# Predictions of a model fitted to DFT for real and hypothetical materials

[ML-DFT (r2SCAN)] KHg2GaS4 (001) (space group I-42m, tetragonal), from the bulk band edges: ionisation energy = 5.63 eV
[ML-hybrid DFT (HSE06)] AlGaAg2Te2S2 (space group R3, rhombohedral): estimated bandgap = 1.94 eV